Li3Zn2Be2Ga3S10 (Pna21) / ML-r2SCAN, averaged at 300 K, over all directions / average hole effective mass 1.4 m_0